All results below come from a machine-learned surrogate that estimates what the named method would give; none is a calculation or measurement. Some random noise has been added.

The ML-estimated DFT-r2SCAN segregation energy (energy change on moving the dopant from inside the semiconductor to its most stable interface site) for the Nb2Se (relaxed from COD 2106860)/Si(001) interface with one Ge atom in place of a host Si atom (remark: an idealized interface) is 0.2 eV.
For the pairing energy for neutral defects (> 0 is attractive) of a pair made of the ruthenium interstitial and oxygen substituting for selenium in zincblende zinc selenide (No. 216), ML-estimated DFT-HSE06 yields 0.72 eV.
With ML-estimated DFT-HSE06, the neutral-pair binding energy (positive when the pair is more stable than its separate neutral parts) for an adsorbed Ag atom and one Mo atom adsorbed on the sheet side by side in MoTe2 monolayer is about 1.9 eV.
The predicted trap binding energy (last interstitial only, all species neutral, positive if trapped) for the defect in diamond cubic Si (Fd-3m) made by adding the Pt_i defect to the Sb4V cluster, using ML-estimated DFT-HSE06, is 1.33 eV.
With the ML-estimated DFT-HSE06 functional, the association energy (neutral pair from neutral constituents, positive = bound) for the As-Bi pair (As_Ge–Bi_Ge) in diamond-cubic germanium works out to 0.31 eV.
For a vacancy with two Al and one S on neighbouring lattice sites in diamond-cubic Ge (Fd-3m) (remark: all defects neutral), ML-estimated DFT-HSE06 gives the total cluster binding energy as 3.3 eV.
Estimated capture energy (drop in energy on adding one neutral interstitial to the neutral cluster) for the Na_i defect added to a vacancy whose nearest neighbours include two Sb in diamond-cubic Ge (Fd3̄m) (ML-estimated DFT-HSE06): 1.3 eV.
The predicted E_bind for neutral defects (energy released on pairing) for a vacancy of Si next to interstitial Pd in beta-Si3N4 (P63/m), using ML-estimated DFT-HSE06, is 6.69 eV.
ML-estimated DFT-HSE06 | the Au-Cd pair (Au$_{\mathrm{i}}$–Cd$_{\mathrm{Al}}$) in B3 AlAs | pair binding energy (energy cost of separating the pair) for neutral defects | 0.82 eV
The ML-estimated DFT-r2SCAN value of the minimum segregation energy (interface minus semiconductor interior, at the most favourable site) for TaB2 on Si(001) with one Zn atom in an interstitial position at the interface (remark: an idealized interface) is -2.3 eV.
The ML-estimated DFT-HSE06 data give the binding energy E_b for neutral pair from neutral constituents (isolated defects minus complex) for the P–Pt complex (P_Ge–Pt_Ge) in diamond-cubic Ge as 1.8 eV.
